Formula  Symmetry  System  Theory  Remark  Result
Sc3GeTe2  Fddd, no. 70  neutral tellurium monovacancy, Te-rich regime  ML-r²SCAN  -  energy of formation 3.86 eV
MgLaSbO  R3m, no. 160  -  ML-r²SCAN+rVV10  -  G-modulus 32.1 GPa
CdSnIrO6  P312  (0001) surface, from the bulk band edges  ML-r²SCAN  -  E_vac − E_VBM 6.26 eV
NiAl(110)/single-layer GaSe contact  -  -  ML-r²SCAN+rVV10 with HSE06 band edges  this method failed a lab check  barrier height Φ_Bn 1.03 eV